Output of a DFT surrogate for known or invented materials (not simulated directly).

We ran ML-HSE06 hybrid DFT on Al2 Mg2 S2 Se1 Te2 (P-3m1, no. 164) and found that its predicted band gap is 2.49 eV.
We ran ML-r2SCAN meta-GGA on the V(Be)^{×} defect in Be1 Si1 Y1 (P-6m2, no. 187) (Be-rich growth conditions) and found that its defect formation energy is 1.68 eV.